Machine-learning estimates, not calculations

fcc rhodium (110)/cubic copper tantalum selenide (100) junction; estimated r²SCAN+rVV10 (remark: this method failed a lab check: work of separation); work of separation: 1.87 J/m2
B2 TiRe (110)/cubic SrHg (110) junction; estimated r²SCAN+rVV10; work of separation: 2.34 J/m2